Crystal	Symmetry	Functional	Distance to the next valence band [eV]
HgIn2NpCl6	R3	ML-r2SCAN+rVV10	0.237